In4AuPd3Ca2 [P-4m2] | ML-r2SCAN | daylight through a 10 nm film 43 %